Machine-learning estimates, not calculations

formula & functional & remark & work of separation [J/m²] \\
\hline
P6222 NbGe2(10-10) on Pm-3m Pd3Sn(110) & ML-predicted r²SCAN+rVV10 & - & 3.6 \\
CoGa3(100)/ErMg(110) & ML-predicted r²SCAN+rVV10 & - & 2.83 \\
bcc W(111)/TaNi2(110) & ML-predicted r²SCAN+rVV10 & - & 5.4 \\
Ta(100)/NbC(100) & ML-predicted r²SCAN+rVV10 & - & 5.32 \\
CoGe(001)/CrB4(100) & ML-predicted r²SCAN+rVV10 & - & 4.78 \\
Al(111) on top of TaN-ended Ta2N(11−21) (ε-Fe2N type) & ML-predicted r²SCAN+rVV10 & this method has passed no lab check, and failed one on pairs that react & 3.05 \\
MgBr2(0001)/Ag2O(110) & ML-predicted r²SCAN+rVV10 & - & 0.42 \\
PbCl2(001)/YOF(0001) & ML-predicted r²SCAN+rVV10 & - & 0.29 \\
Zr(0001) on In2O3(0001) (corundum structure) & ML-predicted r²SCAN+rVV10 & this method failed a lab check: a work of adhesion's change between two substrates & 3.21 \\
TaB2(0001)/NaCl(100) & ML-predicted r²SCAN+rVV10 & this method failed a lab check: work of separation & 0.37 \\
NiS(11-20)/AgLaOS(001) & ML-predicted r²SCAN+rVV10 & this method failed a lab check: work of separation & 1.03 \\
Zr5Te4(110)/NaLuS2(10-14) & ML-predicted r²SCAN+rVV10 & this method failed a lab check: work of separation & 0.82 \\
LaRh2(110)/Gd3NbO7(100) & ML-predicted r²SCAN+rVV10 & this method failed a lab check: work of separation & 2.38 \\
ZrB2(0001)/Pt(100) & ML-predicted r²SCAN+rVV10 & - & 6.73 \\
Ag(110)/Co2MnSn(110) & ML-predicted r²SCAN+rVV10 & - & 2.4 \\
R-3c Zr3O(10-11) on I-42d ZnGeP2(100) & ML-predicted r²SCAN+rVV10 & this method failed a lab check: work of separation & 3.27 \\
CuPd(110) on top of ReB2(10−10) (rhenium diboride type) & ML-predicted r²SCAN+rVV10 & this method has passed no lab check, and failed one on pairs that react & 4.27 \\
P63/mmc Be(0001) on Pm-3m ScPd3(110) & ML-predicted r²SCAN+rVV10 & - & 3.76 \\
SrHg(111)/MoP(0001) & ML-predicted r²SCAN+rVV10 & - & 2.45 \\
Fe3Si(111)/CrO2(101) & ML-predicted r²SCAN+rVV10 & - & 2.81 \\
AlB2(0001)/PtSi(100) & ML-predicted r²SCAN+rVV10 & - & 2.71 \\
Ti2N(110)/Tl2O(0001) & ML-predicted r²SCAN+rVV10 & this method failed a lab check: work of separation & 1.61 \\
NaI(100)/cubic ZrO2(111) & ML-predicted r²SCAN+rVV10 & - & 0.27 \\
Ni2Ge(100)/PdCoO2(0001) & ML-predicted r²SCAN+rVV10 & - & 4.16 \\
LaInO3(110)/MgBr2(0001) & ML-predicted r²SCAN+rVV10 & - & 0.27 \\
Ni3Si(111)/Si2N2O(010) & ML-predicted r²SCAN+rVV10 & this method failed a lab check: work of separation & 2.38 \\
Th(111)/VB2(10-11) & ML-predicted r²SCAN+rVV10 & - & 3.21 \\
NdSe(100)/HgCdTe2(001) [zincblende (100)] & ML-predicted r²SCAN+rVV10 & this method failed a lab check: work of separation & 0.91 \\
P63/mmc Sr(0001) on P63/m Nb3Te4(10-10) & ML-predicted r²SCAN+rVV10 & - & 1.25 \\
Fd-3m LaPt2(100) on P4/mmm FePt(101) & ML-predicted r²SCAN+rVV10 & - & 2.92 \\
Si3Ge(110) [diamond structure (100)]/Li2Te(111) & ML-predicted r²SCAN+rVV10 & - & 0.64 \\
HoTl(111)/Ti6Ge5(110) & ML-predicted r²SCAN+rVV10 & - & 2.6 \\